We used a machine-learned model to estimate what the named method would give for every value below; these are not calculations or measurements. Some random noise has been added.

The short answer is that the ML-HSE06 defect binding energy (pair and separate parts all uncharged, positive means bound) for F at a site normally held by O and C occupying one O site in adjacent positions in the Cu2O (Pn-3m) lattice is 2.4 eV.
Entry for a pair of adjacent defects in hexagonal La2O3 comprising P on the O sublattice and the Cr interstitial: ML-HSE06 binding energy (neutral pair relative to its separate neutral parts, positive if bound) = 4.0 eV.
For Cu occupying one In site next to a single Nb interstitial in In2O3 (Ia-3), the pair binding energy (neutral charge states, negative if unbound) expected from ML-HSE06 is 6.10 eV.
If ML-HSE06 is used for zinc-blende GaAs with Se substituting for As sitting right next to the Ag_i defect (remark: all defects neutral), the resulting defect-pair binding energy is -0.2 eV.
